Surrogate-model predictions

Task: estimate the ML-predicted r2SCAN+rVV10 result for Pbcn Mo2C(010) on Fd-3m ZrW2(111).
Answer: separation work 5.4 J m-2

Task: estimate the ML-predicted r2SCAN+rVV10 result for a film of tetragonal Nb₄N₅(001) on cubic ZrN(100).
Answer: separation work 2.8 J m-2

Task: estimate the ML-predicted r2SCAN+rVV10 result for a film of tetragonal ZnSnP₂(100) on trigonal MgBe₂N₂(101̄1).
Answer: separation work 0.4 J m-2

Task: estimate the ML-predicted r2SCAN+rVV10 result for a film of hexagonal NbB₂(0001) on B2 TmTl(111).
Answer: separation work 3.3 J m-2

Task: estimate the ML-predicted r2SCAN+rVV10 result for a film of cubic YIr₂(111) on monoclinic MgV₂O₆(101̄) (remark: this method failed a lab check: work of separation).
Answer: separation work 2.1 J m-2

Task: estimate the ML-predicted r2SCAN+rVV10 result for a film of trigonal NiTe₂(0001) on tetragonal VNi₃(001).
Answer: separation work 2.5 J m-2

Task: estimate the ML-predicted r2SCAN+rVV10 result for a film of hexagonal WC(101̄0) on CsCl-type YbPd(110).
Answer: separation work 3 J m-2

Task: estimate the ML-predicted r2SCAN+rVV10 result for Ba(110) on C(001) (diamond structure) (remark: this method failed its lab check).
Answer: ideal work of separation (W_sep) 2.1 J m-2

Q: What does ML-predicted r2SCAN+rVV10 give for a film of cubic PrH₂(111) on cubic Fe(100)?
A: The separation work is 2.7 J m-2.

Q: What does ML-predicted r2SCAN+rVV10 give for Pmmn TaNi3(001) on Fm-3m Au(110)?
A: The separation work is 3.5 J m-2.

Task: estimate the ML-predicted r2SCAN+rVV10 result for a film of cuprite Cu₂O(111) on hexagonal LiO(0001).
Answer: separation work 1.2 J m-2

Q: What does ML-predicted r2SCAN+rVV10 give for a film of cubic NbN(100) on orthorhombic CaAg(001)?
A: The separation work is 1.3 J m-2.